Machine-learning estimates, not calculations

compound & space group & case & method & Eb (F(O)′ + La(Hf)′ ⇌ (F(O)-La(Hf))′′, > 0 is attractive) [eV] \\
\hline
monoclinic hafnium oxide & P2₁/c, No. 14 & fluorine–lanthanum complex (F(O)–La(Hf)) & ML-HSE06 & 0.54 \\